# Values estimated by a neural network for real and hypothetical materials (not simulated directly)

[ML-r2SCAN] In3 O6 Rh1 [P21, no. 4], (10-2) surface plane: IP = 5.18 eV